Machine-learning estimates, not calculations

{"formula": "4H-SiC", "sg": "P63mc, No. 186", "case": "diffusion of the Mo_Si-V_Si complex, q = +1", "xc": "ML-estimated HSE", "migration barrier [eV]": 5.76}